Formula & Symmetry & System & Theory & Remark & Result \\
\hline
cubic Fe4H & Pm-3m, cubic & (211) slab & ML-r²SCAN & - & vacuum work function 4.18 eV \\
tetragonal CaAu2O4 & I4_1/a, tetragonal & nitrogen-on-oxygen substitution & ML-r²SCAN with HSE06 band edges & further charges may be stable & acceptor ionization energy (0/1-) 2.64 eV \\
Ag2In2GeO6 & Cc & - & ML-r²SCAN & - & low-frequency dielectric constant 10.3 \\
monoclinic C20H12CuLa2O4 & C2/c, monoclinic & - & ML-r²SCAN+rVV10 & - & conduction-band effective mass 14.0 m0 \\
monoclinic Cs3VO3S & P2_1/m, monoclinic & - & ML-HSE06 & - & estimated band gap 4.37 eV \\
Zr8Si & C2/m & (31-3) surface & ML-PBEsol & - & vacuum work function 3.86 eV \\
rhombohedral Ba3MnNpS6 & R-3c, rhombohedral & chlorine-on-sulfur substitution & ML-HSE06 & further charges may be stable & ε(1+/0) − Ev 1.74 eV \\
W3Au on a-ZrO2, with 2 interfacial O atoms per nm² & - & - & ML-r²SCAN & a learned potential made the glass & unrelaxed work of separation 2.90 J m⁻² \\
amorphous Ga54Y20Ge19Al7 oxynitride with 14% N & - & - & ML-r²SCAN+rVV10 & a learned potential made the glass & formation energy -2.19 eV atom⁻¹ \\
orthorhombic Tm2Cu2O5 & Pna2_1, orthorhombic & - & ML-HSE06 & 4f levels left out & estimated band gap 3.66 eV \\
rhombohedral Ti6Nb2Al3CF3 & R3m, rhombohedral & - & ML-r²SCAN & - & bulk resistivity at room temperature 72 μΩ·cm \\
hexagonal Rb2Si4O9 & P-62m, hexagonal & 300 K & ML-r²SCAN & - & lattice thermal conductivity κl in the absence of isotopic disorder 3.8 W/(m K) \\
TiO2 (101) [I4_1/amd]/B6P (0001) [R-3m] heterojunction & - & - & ML-r²SCAN+rVV10 with HSE06 band edges & - & valence band offset ΔEv (positive if lower in B6P) -1.71 eV \\
orthorhombic Rb4Sr4As3P9 & Pnma, orthorhombic & - & ML-r²SCAN+rVV10 & - & valence-band hole effective mass 1.58 m0 \\
junction between β-Al0.25Ga1.75O3 and β-Ga2O3, pseudomorphic on β-Al0.75Ga1.25O3(001) & - & - & an ML model of a dielectric-dependent hybrid with spin–orbit coupling & this method failed a lab check & valence band offset ΔEv (positive if lower in β-Ga2O3) -0.01 eV \\
orthorhombic Ti3Si3Ir3Pd2 & Immm, orthorhombic & Ir_Pd + Pd_Ir antisite pair, charge: 0 & ML-r²SCAN & - & defect formation energy E_form of a closely spaced antisite pair -0.01 eV \\
tetragonal K5CuO2Se & P4/mmm, tetragonal & - & ML-r²SCAN+rVV10 & - & conduction-band effective mass 0.91 m0 \\
orthorhombic magnesium silicon diphosphide (MgSiP2) & Pna2_1, orthorhombic & iron-on-silicon substitution & ML-HSE06 & further charges may be stable & ε(1+/0) − Ev 0.04 eV \\
Bi2MgAu2Se5 & P3m1 & - & ML-HSEsol & - & low-frequency dielectric constant 24.0 \\
triclinic FeZrF7 & P-1, triclinic & - & ML-r²SCAN+U & - & valence-band hole effective mass 16.5 m0 \\
Cu3Au (111)–ML MoS2 interface & - & - & ML-r²SCAN+rVV10 with HSE06 band edges & this method failed a lab check & n-type Schottky barrier height 0.50 eV \\
monoclinic YSc2Hf3N6 & C2/m, monoclinic & neutral nitrogen vacancy, N-rich limit & ML-r²SCAN & - & E_f 4.33 eV \\
monoclinic Na2CdZr2Se6 & C2/m, monoclinic & - & ML-r²SCAN+rVV10 & - & valence-band hole effective mass 0.62 m0 \\
monoclinic CsLaPdO3 & C2/m, monoclinic & - & ML-HSE06 & - & estimated band gap 2.02 eV \\
TaPd3 in contact with Ga2AsSb (110) & - & - & ML-r²SCAN & - & interfacial energy 0.31 J m⁻² \\
tetragonal LaAg6Zn2 & P4/mmm, tetragonal & - & ML-r²SCAN, quasi-harmonic to first order & - & αV/3 at 300 K (r2SCAN) 18.6 ×10⁻⁶ K⁻¹ \\
orthorhombic La3Sn2Hf & Immm, orthorhombic & - & ML-r²SCAN & - & B0 55 GPa \\
junction between Al0.375Ga0.625As and Hg0.3125Zn0.6875Se, pseudomorphic on GaAs0.375P0.625(110) & - & - & ML-HSE06 with spin–orbit coupling & this method failed a lab check & conduction band offset ΔEc (positive if lower in Al0.375Ga0.625As) -0.71 eV \\
amorphous Se-Ge-Ga (27 at.% Ge and 7 at.% Ga, balance Se) & - & - & ML-r²SCAN+D3 & a learned potential made the glass & estimated energy gap excluding band tails 1.64 eV \\
Pd5B2 in contact with GaP (110) & - & - & ML-r²SCAN with HSE06 band edges & this method failed a lab check & n-type Schottky barrier height 1.30 eV \\
triclinic Li2Ni5H3O5F5 & P-1, triclinic & - & ML-r²SCAN & - & low-frequency dielectric constant 7.4 \\
trigonal Ca3Y6TiGe2S17 & P3, trigonal & - & ML-r²SCAN & - & conduction-band effective mass 2.9 m0 \\